Machine-learning estimates, not calculations

[ML-predicted HSE06] monoclinic HfO2, nearest-neighbour pair of the Sn-on-Hf substitution and a single Cd atom replacing Hf (remark: shallow levels aren't counted): -2/-4 thermodynamic level (from VBM) = 4.86 eV
[estimated HSE06] zinc-blende ZnS, nearest-neighbor pair of Sr at a Zn site and C in place of one Zn atom: binding energy associated with C_Zn(-2) + Sr_Zn(0) → C_Zn–Sr_Zn(-2) = 0.69 eV
[ML-predicted HSE06] rhombohedral LaAlO3 (space group R-3c), nearest-neighbour configuration of La occupying one Al site and a vacant Al site: defect-pair binding energy for La_Al(0) + v_Al(-3) → La_Al–v_Al(-3) = 0.42 eV
[ML-estimated HSE06] zinc-blende GaSb, zinc in place of one gallium atom paired with a nickel atom at an interstitial site: binding energy (positive if they attract) (between neutral defects) = 0.25 eV